Estimated by a model fitted to DFT

monoclinic HfO2, yttrium substituting for hafnium next to a V_Hf vacancy by ML-HSE06 => binding energy of the neutral pair 0.96 eV
monoclinic ZrO2, substitutional Ge on the Zr site and the Lu-on-Zr substitution on neighbouring sites by ML-HSE06 => binding energy for all-neutral constituents 0.59 eV